Surrogate-model predictions

## alpha-aluminum oxide, C-Be pair (C_Al–Be_Al)
estimated hybrid DFT (HSE06) results
binding energy (positive if they attract) (between neutral defects): 4.59 eV

## cuprite (copper(I) oxide), Cl-Cl pair (Cl_O–Cl_O)
surrogate hybrid DFT (HSE06) results
binding energy (positive if they attract) (between neutral defects): 0.67 eV

## HfSiO4 (I41/amd), Mg on Si's site next to interstitial Ni
ML-estimated hybrid DFT (HSE06) results
remark: shallow levels aren't counted
transition level above valence band (+2/+1): 0.88 eV

## diamond-cubic carbon, V_C-mediated Re_C diffusion, q = -1
surrogate DFT (r2SCAN) results
migration barrier: 7.43 eV

## bixbyite scandia, Na-Sc pair (Naᵢ–Sc_O)
ML-estimated hybrid DFT (HSE06) results
remark: shallow levels aren't counted
transition level above valence band (+6/+4): 1.99 eV

## α-quartz silicon dioxide (P3₂21), O-Sc pair (Oᵢ–Sc_Si)
estimated hybrid DFT (HSE06) results
binding energy (positive if they attract) (Fermi level at mid-gap): 0.52 eV

## monoclinic HfO2 (P21/c), Re on Hf's site next to interstitial Co
surrogate hybrid DFT (HSE06) results
binding energy (positive if they attract) (between neutral defects): 0.64 eV

## tetragonal germania, Ni-W pair (Niᵢ–W_Ge)
estimated hybrid DFT (HSE06) results
remark: shallow levels aren't counted
transition level above valence band (+3/+2): 1.75 eV

## silicon, Fe-Bi pair (Feᵢ–Bi_Si)
estimated hybrid DFT (HSE06) results
binding energy (positive if they attract) (Bi_Si(+1) + Fe_i(0) → Bi_Si–Fe_i(+1)): 0.03 eV

## wurtzite AlN (P63mc), As on N's site next to Sc on Al's site
ML-predicted hybrid DFT (HSE06) results
remark: shallow levels aren't counted
transition level below conduction band (+3/+2): 5.05 eV

## HfZrO4 (Pc), Ti on Hf's site next to W on Zr's site, an ordered alloy
ML-predicted hybrid DFT (HSE06) results
remark: shallow levels aren't counted
transition level below conduction band (+1/0): 2.05 eV

## NiSi2 (Fm-3m), Sc migration by the vacancy mechanism, fluorite-type, on Si's site, paired with a vacancy of Si
ML-estimated DFT (r2SCAN) results
migration barrier: 1.84 eV